# Properties predicted by machine learning for possibly hypothetical materials (not calculations)

With ML-r2SCAN+rVV10, we obtain for BaAg2SnSe3S in P1 a transverse sound velocity of 1.6 km/s.

Calculations on AuIr in P-6m2, no. 187 with ML-r2SCAN meta-GGA yield an interband contribution to ε_2 at 5 eV of 6.2.